Estimates for ideal, clean interfaces

Compound, Method, Remark, Work of separation [J m-2]
Y (0001)/B-ended Mo₂B (001), ML-r2SCAN+rVV10, "this method has passed no lab check, and failed one on pairs that react", 3.5
Ta₅Si₃ (101) with a TaN (10-11) [P-62m] overlayer, ML-r2SCAN+rVV10, -, 3.7
R32 Ni3S2(10-11) on P4mm PbTiO3(100), ML-r2SCAN+rVV10, this method failed a lab check: work of separation, 1.2
CuAlSe₂ (110) with a Pd (110) overlayer, ML-r2SCAN+rVV10, this method failed a lab check: work of separation, 2.1
PrH₂ (111) with an YbSi₂ (11-21) overlayer, ML-r2SCAN+rVV10, -, 1.6
ZnSb₂O₆ (100) with a Nb (100) overlayer, ML-r2SCAN+rVV10, this method failed a lab check: work of separation, 4
P6/mmm AlB2(10-12) on Fm-3m Co2MnSn(100), ML-r2SCAN+rVV10, -, 4.3
PbTe (110) with a NdCd (100) overlayer, ML-r2SCAN+rVV10, this method failed a lab check: work of separation, 1.8
Ta₂N (10-10) with a RuB₂ (001) overlayer, ML-r2SCAN+rVV10, -, 4
MgNb₂O₆ (100) with an Ag (100) overlayer, ML-r2SCAN+rVV10, this method failed a lab check: work of separation, 0.8
InGaP₂ (100) [zincblende (110)] with a LiZn (100) overlayer, ML-r2SCAN+rVV10, this method failed a lab check: work of separation, 1.4
AgLaOS (102) with a Mg₃NF₃ (100) overlayer, ML-r2SCAN+rVV10, -, 1.1
Sm₂O₂Se (01-11) with a NbGa₃ (001) overlayer, ML-r2SCAN+rVV10, this method failed a lab check: work of separation, 1.3
Sc₃InN (100) with an As (0001) overlayer, ML-r2SCAN+rVV10, -, 1.8
NiS (10-11) with a Cu (100) overlayer, ML-r2SCAN+rVV10, -, 2.1
Cu (001)/Ta-ended Ta₂N (0001), ML-r2SCAN+rVV10, "this method has passed no lab check, and failed one on pairs that react", 4.4
Ge₂ON₂ (100) with a hexagonal Co (10-11) overlayer, ML-r2SCAN+rVV10, this method failed a lab check: work of separation, 2.5
HfTe₅ (010) with a Pt₂Si (101) overlayer, ML-r2SCAN+rVV10, -, 0.9
Rh₂P (100) with a TaN (10-11) [P-6m2] overlayer, ML-r2SCAN+rVV10, -, 5.3
PdSi (101) with an AuSn (10-11) overlayer, ML-r2SCAN+rVV10, -, 1.9
BaWO₄ (101) with a CrB₄ (100) overlayer, ML-r2SCAN+rVV10, this method failed a lab check: work of separation, 1.6
tetragonal YSi₂ (101) with a CoGe₂ (111) overlayer, ML-r2SCAN+rVV10, -, 2.2
Fm-3m Cs2TeBr6(111) on R-3m TlErS2(0001), ML-r2SCAN+rVV10, -, 0.2
P6/mmm YB2(10-11) on Pm-3m LaPd3(111), ML-r2SCAN+rVV10, -, 2.4